Surrogate-model predictions

{"formula": "I4/mmm Y2BiO2(103) on Cmcm Nb2B3(010)", "xc": "surrogate r2SCAN+rVV10", "work of separation W_sep [J m-2]": 2.38}
{"formula": "Fm-3m Th(111) on Fm-3m NdN(100)", "xc": "surrogate r2SCAN+rVV10", "remark": "this method failed a lab check: work of separation", "work of separation W_sep [J m-2]": 1.8}
{"formula": "CdCl2(0001) with a Ru2B3(10-11) overlayer", "xc": "surrogate r2SCAN+rVV10", "remark": "this method failed a lab check: work of separation", "work of separation W_sep [J m-2]": 0.54}
{"formula": "rhombohedral Al2O3(0001) with a ZrW2(111) overlayer", "xc": "surrogate r2SCAN+rVV10", "remark": "this method failed a lab check: work of separation", "work of separation W_sep [J m-2]": 2.58}
{"formula": "ZnTe(111)A with a SrZn2As2(0001) overlayer", "xc": "surrogate r2SCAN+rVV10", "work of separation W_sep [J m-2]": 0.75}
{"formula": "CoPt(001) with a Hf5Al3N(0001) overlayer", "xc": "surrogate r2SCAN+rVV10", "work of separation W_sep [J m-2]": 4.64}
{"formula": "P-4m2 Si3Ge(110) [diamond structure (100)] on Cmc21 Bi2GeO5(100)", "xc": "surrogate r2SCAN+rVV10", "work of separation W_sep [J m-2]": 3.14}
{"formula": "Ag2ZnSiO4(010) with a Hf2Ge(101) overlayer", "xc": "surrogate r2SCAN+rVV10", "remark": "this method failed a lab check: work of separation", "work of separation W_sep [J m-2]": 2.62}